formula & symmetry & system & functional & defect formation enthalpy ΔH$_f$ [eV] \\
\hline
Cu2ZrS3 & C2/m & neutral Cu vacancy, Cu-rich & ML-r2SCAN+rVV10 & 0.37 \\
Ca2Si & Pnma & neutral Si vacancy, Si-rich & ML-DFT-r2SCAN & 2.56 \\
Ca$_4$SiAg$_9$Hg$_3$I$_{13}$ & I-4 & neutral $\mathrm{V_{I}}$ center, I-rich & ML-r2SCAN+rVV10 & 2.47 \\
BaLaPt & R-3m & neutral Ba vacancy, Ba-rich & ML-DFT-r2SCAN & 1.89 \\
SnCs$_2$Ba$_8$Te$_5$ & I4/mmm & neutral $\mathrm{V_{Cs}}$ center, Cs-rich & ML-r2SCAN+rVV10 & 1.08 \\
Ba3ScBiSb2 & C2/m & neutral Bi vacancy, Bi-rich & ML-DFT-r2SCAN & 3.23 \\
HfSc$_2$N$_2$ & Immm & neutral $\mathrm{V_{N}}$ center, N-rich & ML-DFT-r2SCAN & 4.72 \\
Al$_2$Ba$_3$Sb$_2$ & Immm & neutral $\mathrm{V_{Sb}}$ center, Sb-rich & ML-DFT-r2SCAN & 3.26 \\
bowieite (rhodium(III) sulfide) & - & neutral $\mathrm{V_{Rh}}$ center, Rh-rich & ML-DFT-r2SCAN & 3.24 \\
NbAg$_3$Te$_4$ & P-43m & neutral $\mathrm{V_{Ag}}$ center, Ag-rich & ML-r2SCAN+rVV10 & 0.79 \\
B6N5 & P21/c & neutral N vacancy, N-rich & ML-DFT-r2SCAN & 6.23 \\
Ga$_3$HfSiO$_{16}$As$_3$ & P-4m2 & neutral $\mathrm{V_{O}}$ center, O-rich & ML-DFT-r2SCAN & 2.24 \\
RuP3S9 & P-1 & neutral P vacancy, P-rich & ML-DFT-r2SCAN & 2.13 \\
CoCu$_6$Dy$_2$Ba$_4$O$_{15}$ & Cmmm & neutral $\mathrm{V_{O}}$ center, O-rich & ML-DFT-r2SCAN & 1.47 \\
HgLu$_2$Se$_4$ & Pnma & neutral $\mathrm{V_{Se}}$ center, Se-rich & ML-r2SCAN+rVV10 & 1.99 \\
NaHf2N3 & P63/mmc & neutral N vacancy, N-rich & ML-DFT-r2SCAN & 4.27 \\
ZnCuSc$_3$ & Cmcm & neutral $\mathrm{V_{Zn}}$ center, Zn-rich & ML-DFT-r2SCAN & 1.68 \\
SmTiLa & P4/nmm & neutral $\mathrm{V_{Sm}}$ center, Sm-rich & ML-DFT-r2SCAN & 1.82 \\
HgCu$_2$GeS$_4$ & Pmn2$_1$ & neutral $\mathrm{V_{S}}$ center, S-rich & ML-r2SCAN+rVV10 & 1.67 \\
RbNa2BiSe3 & P213 & neutral Se vacancy, Se-rich & ML-r2SCAN+rVV10 & 2.36 \\
Mo$_3$MgTe$_4$ & P-1 & neutral $\mathrm{V_{Te}}$ center, Te-rich & ML-DFT-r2SCAN & 2.73 \\
Ti$_2$LuLiO$_6$ & Pmc2$_1$ & neutral $\mathrm{V_{O}}$ center, O-rich & ML-DFT-r2SCAN & 6.06 \\
Zr$_4$Ge$_3$Si & P2$_1$/m & neutral $\mathrm{V_{Ge}}$ center, Ge-rich & ML-DFT-r2SCAN & 2.35 \\
RuGd$_2$O$_5$ & P2$_1$/c & neutral $\mathrm{V_{O}}$ center, O-rich & ML-DFT-r2SCAN & 3.72 \\